These calculated values have been blurred a little, so none is exact

[approximate HSE06] 4H-SiC, beryllium–phosphorus defect pair (Be_{Si}–P_{C}): transition level below conduction band (+1/0) = 3.15 eV